WO₃(001) (P4/nmm) on La₂Zr₂O₇(110) (Fd3̄m), fit 2; ML-r2SCAN+rVV10 (remark: this method failed a lab check); work of separation 0.59 J/m²
Ca1 Cu8 Ir8 O48 Sr15 (space group I4̄, no. 82); ML-r2SCAN meta-GGA; shear modulus 57 GPa
TaC(100) (Fm3̄m) deposited on BaS(100) (Fm3̄m); ML-r2SCAN+rVV10 with HSE06 band edges (remark: this method failed a lab check); electron barrier 0.64 eV
a-As₂₃Sb₁₂Te₆₅; an ML model of a learned potential; density 5.73 g/cm³
Ba12CdHg3O16 (space group R-3), at 300 K; ML-r2SCAN+rVV10; isotopically pure lattice thermal conductivity 1.26 W/(m K)
TiN gate on a-HfO₂; ML-r2SCAN meta-GGA (remark: a learned potential made the glass; this method failed a lab check); effective work function 3.62 eV
LaGaC (space group P4/nmm), (110) surface; ML-r2SCAN meta-GGA; surface energy 0.63 J/m²
O8 Sc1 Ta2 Y1 (space group I4̄m2, no. 119); ML-r2SCAN meta-GGA; electronic permittivity 4.46